{"formula": "CuSbS2", "sg": "Pnma", "xc": "ML-HSE06", "estimated spin-orbit-corrected direct band-gap energy [eV]": 1.63}
{"formula": "Zn2Cr2Ag2PbO11", "sg": "No. 2", "xc": "ML-HSE06", "estimated spin-orbit-corrected direct band-gap energy [eV]": 2.32}
{"formula": "lithium mercury zirconium oxide (Li2HgZrO4)", "sg": "No. 121", "xc": "ML-r2SCAN", "estimated spin-orbit-corrected direct band-gap energy [eV]": 2.42}
{"formula": "NaKHPO3", "sg": "C2", "xc": "ML-HSE06", "estimated spin-orbit-corrected direct band-gap energy [eV]": 7.05}